Estimated by a model fitted to DFT

Task: estimate the ML-r2SCAN+rVV10 result for the Sc₅Si₃(0001)/MgPd(111) interface.
Answer: work of separation 3.6 J m⁻²

Q: What does ML-r2SCAN+rVV10 give for Fd-3m HfMo2(110) on I4/m Nb5Te4(110)?
A: The work of separation is 2.4 J m⁻².

Task: estimate the ML-r2SCAN+rVV10 result for Cmcm CaAg(001) on I4/mcm BaTe2(112) (remark: this method failed a lab check: work of separation).
Answer: work of separation 1.5 J m⁻²

Task: estimate the ML-r2SCAN+rVV10 result for Fm-3m TiN(100) on P-3m1 Ni2In3(01-11).
Answer: work of separation 1.8 J m⁻²

Q: What does ML-r2SCAN+rVV10 give for the TbTe(100)/LaPb₃(100) interface?
A: The work of separation is 0.9 J m⁻².

Q: What does ML-r2SCAN+rVV10 give for the SiSe₂(010)/PtP₂(100) interface?
A: The work of separation is 0.5 J m⁻².

Task: estimate the ML-r2SCAN+rVV10 result for the SrGa₄(101)/InGaO₃(0001) interface (remark: this method failed a lab check: work of separation).
Answer: work of separation 2 J m⁻²

Q: What does ML-r2SCAN+rVV10 give for the Mo₂B(101)/TiB(210) interface?
A: The work of separation is 4.7 J m⁻².

Task: estimate the ML-r2SCAN+rVV10 result for I4/mcm Ta5Si3(110) on Fm-3m LaH2(111).
Answer: work of separation 2.4 J m⁻²

Q: What does ML-r2SCAN+rVV10 give for the Re(0001)/TeO₃(0001) interface (remark: this method failed a lab check: work of separation)?
A: The work of separation is 5.6 J m⁻².

Q: What does ML-r2SCAN+rVV10 give for P4/mmm CoPt(100) on R3c BiAlO3(11-20) (remark: this method failed a lab check: work of separation)?
A: The work of separation is 2.4 J m⁻².

Q: What does ML-r2SCAN+rVV10 give for the Ni(111)/Ba₂ZnBi₂(011) interface (remark: this method failed a lab check: work of separation)?
A: The work of separation is 1.8 J m⁻².

Task: estimate the ML-r2SCAN+rVV10 result for the FePt(001)/Au(110) interface.
Answer: work of separation 3.5 J m⁻²

Q: What does ML-r2SCAN+rVV10 give for the TbNiSb(100)/NaBr(100) interface?
A: The work of separation is 0.5 J m⁻².

Q: What does ML-r2SCAN+rVV10 give for the FeNi(100)/Y₅Ge₃(101̄0) interface?
A: The work of separation is 3.4 J m⁻².

Task: estimate the ML-r2SCAN+rVV10 result for the LaSeF(101̄2)/WS₂(0001) interface.
Answer: work of separation 0.4 J m⁻²

Q: What does ML-r2SCAN+rVV10 give for the PdCoO₂(0001)/Sc₂C(0001) interface?
A: The work of separation is 6.4 J m⁻².

Q: What does ML-r2SCAN+rVV10 give for the Zr₅Al₃C(101̄0)/Sn(100) interface?
A: The work of separation is 2.3 J m⁻².

Task: estimate the ML-r2SCAN+rVV10 result for the SnWO₄(010)/cubic C(111) interface.
Answer: work of separation 1.3 J m⁻²

Q: What does ML-r2SCAN+rVV10 give for the HfH₂(101)/Ta(100) interface?
A: The work of separation is 3 J m⁻².

Task: estimate the ML-r2SCAN+rVV10 result for R-3m Sb(0001) on I222 Ag2BaSnSe4(010) (remark: this method failed a lab check: work of separation).
Answer: work of separation 0.3 J m⁻²

Q: What does ML-r2SCAN+rVV10 give for the TaIr₃(100)/PaN(100) interface?
A: The work of separation is 4.5 J m⁻².

Q: What does ML-r2SCAN+rVV10 give for Pm-3m RuAl(100) on Fm-3m RbI(110) (remark: this method failed a lab check: work of separation)?
A: The work of separation is 0.9 J m⁻².

Task: estimate the ML-r2SCAN+rVV10 result for R-3m CuRhO2(10-11) on Fddd SrN6(001).
Answer: work of separation 1.1 J m⁻²